Surrogate-model predictions

1. bismuth ruthenate (111) (Fd-3m) deposited on Cu2SnTe3(101) (Imm2): ML-r2SCAN+rVV10 work of separation 1.2 J/m²
2. barium hexafluorotitanate (01-12) (R-3m) deposited on zirconia(110) (Pca2_1): ML-r2SCAN+rVV10 work of separation 1.5 J/m²
3. Zr3AlN(010) (Cmcm) deposited on platinum(100) (Fm-3m): ML-r2SCAN+rVV10 work of separation 6.18 J/m²
4. titanium aluminide (001) (P4/mmm) deposited on Cr5B3(112) (I4/mcm): ML-r2SCAN+rVV10 work of separation 5.43 J/m²
5. Pm-3m ZrIr3(100) on I4/mcm Ta2B(001): ML-r2SCAN+rVV10 work of separation 7.03 J/m²
6. Pm-3m Ni3Si(110) on R-3 Ba2BiSbO6(11-20): ML-r2SCAN+rVV10 (remark: this method failed a lab check: work of separation) work of separation 2.07 J/m²
7. trinickel diselenide (01-12) (R32) deposited on Cu2HgSiTe4(001) (I-42m): ML-r2SCAN+rVV10 (remark: this method failed a lab check: work of separation) work of separation 0.42 J/m²
8. platinum(111) (Fm-3m) deposited on V3Ge(110) (Pm-3n): ML-r2SCAN+rVV10 work of separation 6 J/m²
9. P4/mmm TiAl(110) on P6/mmm AlB2(0001): ML-r2SCAN+rVV10 work of separation 3.93 J/m²
10. boron nitride (110) (F-43m) deposited on RbLaO2(10-14) (R-3m): ML-r2SCAN+rVV10 work of separation 1.4 J/m²
11. Ru2Si(100) (Pnma) deposited on Ta2AlC(0001) (P6_3/mmc): ML-r2SCAN+rVV10 work of separation 5.89 J/m²
12. palladium silicide (0001) (P-62m) deposited on Zr2N2S(0001) (P6_3/mmc): ML-r2SCAN+rVV10 (remark: this method failed a lab check: work of separation) work of separation 1.84 J/m²
13. Y4C5(110) (Pbam) deposited on Sr3SiO(010) (Pnma): ML-r2SCAN+rVV10 (remark: this method failed a lab check: work of separation) work of separation 1.41 J/m²
14. molybdenum ditelluride (001) (P2_1/m) deposited on magnesium metavanadate (001) (C2/m): ML-r2SCAN+rVV10 (remark: this method failed a lab check: work of separation) work of separation 0.25 J/m²
15. LuPd(111) (Pm-3m) deposited on yttrium hexaboride (110) (Pm-3m): ML-r2SCAN+rVV10 work of separation 3.63 J/m²
16. diyttrium carbide (0001) (R-3m) deposited on nickel monoboride (111) (Cmcm): ML-r2SCAN+rVV10 work of separation 3.45 J/m²
17. calcium molybdate (101) (I4_1/a) deposited on Si2CN4(100) (Aea2): ML-r2SCAN+rVV10 work of separation 0.91 J/m²
18. magnesium scandium sulfide (100) (Fd-3m) deposited on KLaO2(10-14) (R-3m): ML-r2SCAN+rVV10 work of separation 1.06 J/m²
19. aluminum(111) on top of yttrium orthovanadate (100) (zircon type): ML-r2SCAN+rVV10 (remark: this method failed a lab check: a work of adhesion's change between two substrates) work of separation 0.86 J/m²
20. zinc chloride (010) (Pna2_1) deposited on platinum(II) sulfide (110) (P4_2/mmc): ML-r2SCAN+rVV10 work of separation 0.65 J/m²
21. Cmc21 Bi2SiO5(110) on P21/c Ca3WO6(010): ML-r2SCAN+rVV10 work of separation 1.42 J/m²
22. germanium nitride (10-10) (P31c) deposited on strontium stannate (001) (Pnma): ML-r2SCAN+rVV10 work of separation 1.98 J/m²
23. ZrRh3(111) (Pm-3m) deposited on nickel monoboride (010) (Cmcm): ML-r2SCAN+rVV10 work of separation 3.76 J/m²
24. beryllium oxide (10-10) (P6_3mc) deposited on cesium hydride (100) (Fm-3m): ML-r2SCAN+rVV10 work of separation 0.59 J/m²